* Ni [Fm-3m], dilute Co solute: ML-r2SCAN enthalpy of solution from the pure element -0.01 eV
* bismuth (Bi) [R-3m], As in dilute solid solution: ML-r2SCAN+rVV10 enthalpy of solution from the pure element 0.29 eV
* face-centered cubic gold, Cu in dilute solid solution: ML-r2SCAN enthalpy of solution from the pure element 0.02 eV
* C [P63/mmc], dilute Nb solute: ML-r2SCAN+rVV10 enthalpy of solution from the pure element 4.83 eV